A fitted model's guesses for materials that may not exist (not calculations)

La2S3 (lanthanum sesquisulfide) (Pnma, orthorhombic) was studied in ML-r²SCAN, where its vibrational free energy (100 K) equals 28.1 meV/atom.

Within ML-r²SCAN, Ni3BO3F3 (P6_3/m, hexagonal) is found to have a vibrational free energy (100 K) of 75.5 meV/atom.

CoGdTeO6 (R3c, rhombohedral) was studied in ML-r2SCAN+U, where its vibrational free energy (100 K) equals 72.3 meV/atom.

MnNa2S3 (C2/m, monoclinic) was studied in ML-r²SCAN, where its vibrational free energy (100 K) equals 35.5 meV/atom.

Pd5C4O4 (R-3) was studied in ML-r2SCAN+U, where its vibrational free energy (100 K) equals 78.5 meV/atom.

MnFePoO6 (P42/m) was studied in ML-r2SCAN+U, where its vibrational free energy (100 K) equals 65.3 meV/atom.

BaCd2Sb2 (P-3m1) was studied in ML-r2SCAN+rVV10, where its vibrational free energy (100 K) equals 7.3 meV/atom.

Ga2PtCoO6 (C2/c, monoclinic) was studied in ML-r2SCAN+U+rVV10, where its vibrational free energy (100 K) equals 70.0 meV/atom.

LuF3 (lutetium trifluoride) (R-3c, rhombohedral) was studied in ML-r²SCAN, where its vibrational free energy (100 K) equals 40.5 meV/atom.

Within ML-r2SCAN+rVV10, SnSr3O (Pnma, orthorhombic) is found to have a vibrational free energy (100 K) of 20.1 meV/atom.

AsS3 (P1) was studied in ML-r2SCAN+rVV10, where its vibrational free energy (100 K) equals 34.9 meV/atom.

Within ML-r2SCAN+U, Al6Ni2O11 (P-1, triclinic) is found to have a vibrational free energy (100 K) of 85.8 meV/atom.

Within ML-r²SCAN, NaAgC2O2 (C2/c, monoclinic) is found to have a vibrational free energy (100 K) of 81.0 meV/atom.

BaMgZnF6 (R3m) was studied in ML-r²SCAN, where its vibrational free energy (100 K) equals 43.4 meV/atom.

Within ML-r2SCAN+U, In2NbTaO8 (R-3, rhombohedral) is found to have a vibrational free energy (100 K) of 63.7 meV/atom.

Within ML-r²SCAN, Cu9Se2S4F6 (P2_1/c, monoclinic) is found to have a vibrational free energy (100 K) of 34.1 meV/atom.

Y3NiGaSe7 (P21) was studied in ML-r²SCAN, where its vibrational free energy (100 K) equals 20.8 meV/atom.

Within ML-r²SCAN, BeZrN2 (R-3m) is found to have a vibrational free energy (100 K) of 81.2 meV/atom.

Within ML-r²SCAN, Cu2Ho2Ca3CO10 (C2/m, monoclinic) is found to have a vibrational free energy (100 K) of 68.2 meV/atom.

PtBiSr2O6 (P2_1/c, monoclinic) was studied in ML-r²SCAN, where its vibrational free energy (100 K) equals 47.4 meV/atom.

Fe2Sr8Sb2O13 (C2/m, monoclinic) was studied in ML-r2SCAN+U, where its vibrational free energy (100 K) equals 45.7 meV/atom.

V5Ge3 (I4/mcm, tetragonal) was studied in ML-r²SCAN, where its vibrational free energy (100 K) equals 38.0 meV/atom.

Within ML-r2SCAN+rVV10, Ca3GeO (Pnma, orthorhombic) is found to have a vibrational free energy (100 K) of 34.6 meV/atom.

YLaB2O6 (R-3c, rhombohedral) was studied in ML-r²SCAN, where its vibrational free energy (100 K) equals 88.3 meV/atom.

In3Sr (P6_3/mmc, hexagonal) was studied in ML-r²SCAN, where its vibrational free energy (100 K) equals 3.3 meV/atom.

ZrCs2OCl5 (Cmcm, orthorhombic) was studied in ML-r2SCAN+rVV10, where its vibrational free energy (100 K) equals 22.3 meV/atom.

HgNi3Co3ZnSe8 (P-43m, cubic) was studied in ML-r²SCAN, where its vibrational free energy (100 K) equals 23.7 meV/atom.

Within ML-r2SCAN+U, Ac2Mn2O7 (Fd-3m, cubic) is found to have a vibrational free energy (100 K) of 59.2 meV/atom.

SrBaAuAs (F-43m) was studied in ML-r2SCAN+rVV10, where its vibrational free energy (100 K) equals 4.3 meV/atom.

SrSi2O5 (C2/c, monoclinic) was studied in ML-r²SCAN, where its vibrational free energy (100 K) equals 89.4 meV/atom.

Within ML-r²SCAN, LiMnO(CuO4) (Pnma) is found to have a vibrational free energy (100 K) of 72.1 meV/atom.

Within ML-r2SCAN+U, InSiO4 (P2_1/c, monoclinic) is found to have a vibrational free energy (100 K) of 82.7 meV/atom.